Rough figures, taken from calculations and perturbed at random

Calculations on one F atom in an interstitial position paired with a single F atom replacing N at nearest-neighbour distance in wurtzite GaN with approximate HSE06 (remark: F_i can rearrange into a lower defect) yield a E_B (neutral) of 3.87 eV.